YZnAl2 [R3m, #160]
functional: ML-r²SCAN+rVV10
remark: probably metallic, and in good metals electrons carry most of the heat
minimum lattice thermal conductivity: 1.0 W/(m K)

CrPd6Hf [Cmmm, #65]
functional: ML-r2SCAN
remark: probably metallic, and in good metals electrons carry most of the heat
minimum lattice thermal conductivity: 0.8 W/(m K)

Ba6La3Ga3Te10S5 [P-1, #2]
functional: ML-r²SCAN+rVV10
minimum lattice thermal conductivity: 0.40 W/(m K)

In3P11 [Cm, #8]
functional: ML-r2SCAN
minimum lattice thermal conductivity: 0.72 W/(m K)